Surrogate-model predictions

{"formula": "rhombohedral TlBiS2(10-11) on orthorhombic Cu2MgSiS4(110)", "xc": "ML-estimated r²SCAN+rVV10", "work of separation W_sep [J/m²]": 0.5}
{"formula": "Ni(001) on a NbB(111) (CrB structure) substrate", "xc": "ML-estimated r²SCAN+rVV10", "remark": "this method has passed no lab check, and failed one on pairs that react", "work of separation W_sep [J/m²]": 4.6}
{"formula": "tetragonal NbAs(103) on cubic VRh3(110)", "xc": "ML-estimated r²SCAN+rVV10", "work of separation W_sep [J/m²]": 3.5}
{"formula": "tetragonal CoSn2(101) on tetragonal ZrS(001)", "xc": "ML-estimated r²SCAN+rVV10", "work of separation W_sep [J/m²]": 0.6}
{"formula": "tetragonal ZnSb2O6(100) on tetragonal LaOCl(001)", "xc": "ML-estimated r²SCAN+rVV10", "work of separation W_sep [J/m²]": 0.3}
{"formula": "orthorhombic Cr3C2(001) on monoclinic Ag2ZnSiO4(010)", "xc": "ML-estimated r²SCAN+rVV10", "remark": "this method failed a lab check: work of separation", "work of separation W_sep [J/m²]": 2.4}
{"formula": "tetragonal Gd2BiO2(001) on orthorhombic Sb2S3(100)", "xc": "ML-estimated r²SCAN+rVV10", "remark": "this method failed a lab check: work of separation", "work of separation W_sep [J/m²]": 2.5}
{"formula": "I4/mmm TiAl3(112) on Fm-3m Cu(111)", "xc": "ML-estimated r²SCAN+rVV10", "work of separation W_sep [J/m²]": 3.2}
{"formula": "trigonal AlAsO4(0001) on hexagonal MoSe2(0001)", "xc": "ML-estimated r²SCAN+rVV10", "work of separation W_sep [J/m²]": 0.4}
{"formula": "Cmcm SrSn(001) on Pnma Ir2Si(001)", "xc": "ML-estimated r²SCAN+rVV10", "work of separation W_sep [J/m²]": 2.1}
{"formula": "Na(110) on VC(110) (rock salt structure)", "xc": "ML-estimated r²SCAN+rVV10", "remark": "this method has passed no lab check, and failed one on pairs that react", "work of separation W_sep [J/m²]": 1.8}
{"formula": "rhombohedral TlBiTe2(0001) on monoclinic Te2O5(100)", "xc": "ML-estimated r²SCAN+rVV10", "work of separation W_sep [J/m²]": 0.6}
{"formula": "cubic GeTe(110) on tetragonal PbF4(001)", "xc": "ML-estimated r²SCAN+rVV10", "work of separation W_sep [J/m²]": 1.4}
{"formula": "Ag(001) on HfSi2(111) (C49 structure)", "xc": "ML-estimated r²SCAN+rVV10", "remark": "this method has passed no lab check, and failed one on pairs that react", "work of separation W_sep [J/m²]": 2}
{"formula": "cubic AlSb(110) on orthorhombic YFeO3(001)", "xc": "ML-estimated r²SCAN+rVV10", "work of separation W_sep [J/m²]": 1.3}
{"formula": "F-43m NdPdBi(110) on R-3m KErTe2(10-14)", "xc": "ML-estimated r²SCAN+rVV10", "work of separation W_sep [J/m²]": 0.8}
{"formula": "orthorhombic Y3Ge4(001) on hexagonal Lu(10-11)", "xc": "ML-estimated r²SCAN+rVV10", "work of separation W_sep [J/m²]": 2.5}
{"formula": "V(110) on a GaPO4(01−12) (berlinite structure) substrate", "xc": "ML-estimated r²SCAN+rVV10", "remark": "this method failed a lab check: a work of adhesion's change between two substrates", "work of separation W_sep [J/m²]": 2.4}
{"formula": "cubic CoGa(111) on orthorhombic W2C(101)", "xc": "ML-estimated r²SCAN+rVV10", "work of separation W_sep [J/m²]": 5}
{"formula": "trigonal Co2AlSi2(0001) on cubic Na2S(111)", "xc": "ML-estimated r²SCAN+rVV10", "remark": "this method failed a lab check: work of separation", "work of separation W_sep [J/m²]": 0.4}
{"formula": "tetragonal TiAl(101) on orthorhombic SrCO3(100)", "xc": "ML-estimated r²SCAN+rVV10", "remark": "this method failed a lab check: work of separation", "work of separation W_sep [J/m²]": 1.1}
{"formula": "monoclinic Ta6S(001) on hexagonal BN(0001)", "xc": "ML-estimated r²SCAN+rVV10", "remark": "this method failed a lab check: work of separation", "work of separation W_sep [J/m²]": 0.6}
{"formula": "tetragonal NbRu(101) on cubic SrHg(110)", "xc": "ML-estimated r²SCAN+rVV10", "work of separation W_sep [J/m²]": 2.2}
{"formula": "Nb(110) on Bi2O3(010) (bismite structure)", "xc": "ML-estimated r²SCAN+rVV10", "remark": "this method failed a lab check: a work of adhesion's change between two substrates", "work of separation W_sep [J/m²]": 2.1}
{"formula": "cubic NdCd(110) on hexagonal Ti5Si3(10-11)", "xc": "ML-estimated r²SCAN+rVV10", "work of separation W_sep [J/m²]": 2.5}
{"formula": "cubic Cu2O(111) on cubic ZnAl2O4(111)", "xc": "ML-estimated r²SCAN+rVV10", "work of separation W_sep [J/m²]": 2.1}
{"formula": "P6/mmm TiB2(10-12) on P4/mmm MnPt(001)", "xc": "ML-estimated r²SCAN+rVV10", "work of separation W_sep [J/m²]": 4.4}
{"formula": "cubic SrTl(100) on hexagonal InN(10-10)", "xc": "ML-estimated r²SCAN+rVV10", "remark": "this method failed a lab check: work of separation", "work of separation W_sep [J/m²]": 1.7}
{"formula": "Pnma SrRuO3(100) on Pm-3m ScPd3(110)", "xc": "ML-estimated r²SCAN+rVV10", "work of separation W_sep [J/m²]": 2.9}
{"formula": "P-31c Ti3O(0001) on R-3m Bi2GeTe4(0001)", "xc": "ML-estimated r²SCAN+rVV10", "remark": "this method failed a lab check: work of separation", "work of separation W_sep [J/m²]": 1.9}
{"formula": "monoclinic InNbO4(110) on cubic MgSc2S4(110)", "xc": "ML-estimated r²SCAN+rVV10", "work of separation W_sep [J/m²]": 1.4}
{"formula": "cubic Pd(111) on tetragonal IrO2(100)", "xc": "ML-estimated r²SCAN+rVV10", "work of separation W_sep [J/m²]": 2.3}